| crystal | symmetry | functional | distance to the next valence band of its spin [eV] |
|---|---|---|---|
| triclinic KCrHF6 | P1 | ML-r2SCAN+U | 0.07 |
| monoclinic Na2Li2ReO4 | C2/m | ML-r²SCAN | 0.16 |